Estimated by a model fitted to DFT

| crystal | space group | system | method | result |
|---|---|---|---|---|
| quartz (silica) | #154 | (Zn_{Si}–N_{O}) defect complex | estimated HSE | binding energy (positive if they attract) (N_O(0) + Zn_Si(-2) → N_O–Zn_Si(-2)) 0.02 eV |
| fluorite calcium fluoride | - | (Y_{Ca}–Al_{Ca}) defect complex | surrogate HSE | binding energy (positive if they attract) (Fermi level at the conduction band's bottom) 0.16 eV |
| ZnTe | F-43m | Ca on Zn's site next to N on Te's site | ML-HSE | binding energy (positive if they attract) (Ca_Zn(0) + N_Te(-1) → Ca_Zn–N_Te(-1)) 0.57 eV |
| α-Al2O3 | R-3c | Mg on Al's site next to Re on Al's site | ML-predicted HSE | binding energy (positive if they attract) (Mg_Al(-1) + Re_Al(0) → Mg_Al–Re_Al(-1)) 0.09 eV |
| wurtzite gallium nitride | #186 | (Sc_{Ga}–Re_{Ga}) defect complex | ML-predicted HSE | binding energy (positive if they attract) (Fermi level at mid-gap) 0.16 eV |
| zincblende gallium arsenide | #216 | (Li_{i}–Ag_{Ga}) defect complex | surrogate HSE | binding energy (positive if they attract) (between neutral defects) 1.65 eV |
| bixbyite yttrium oxide | - | (Se_{O}–Mg_{Y}) defect complex | surrogate HSE | binding energy (positive if they attract) (Mg_Y(-1) + Se_O(0) → Mg_Y–Se_O(-1)) 0.79 eV |
| hexagonal lanthanum oxide | - | (F_{O}–Cl_{O}) defect complex | ML-HSE | binding energy (positive if they attract) (Cl_O(-1) + F_O(-1) → Cl_O–F_O(-2)) 0.38 eV |
| zincite (zinc oxide) | - | (Ta_{Zn}–Hf_{Zn}) defect complex | ML-predicted HSE | binding energy (positive if they attract) (Hf_Zn(+2) + Ta_Zn(+3) → Hf_Zn–Ta_Zn(+5)) -2.16 eV |
| Si2N2O | Cmc21 | B on Si's site next to interstitial Mn | ML-estimated HSE | binding energy (positive if they attract) (B_Si(-1) + Mn_i(-1) → B_Si–Mn_i(-2)) -0.34 eV |
| monoclinic hafnium oxide | #14 | (Si_{Hf}–Ag_{Hf}) defect complex | ML-estimated HSE | binding energy (positive if they attract) (Ag_Hf(-3) + Si_Hf(-1) → Ag_Hf–Si_Hf(-4)) 0.28 eV |
| 2H-WSe2 | P63/mmc | Mn on W's site next to Nb on W's site | estimated HSE | binding energy (positive if they attract) (between neutral defects) 0.91 eV |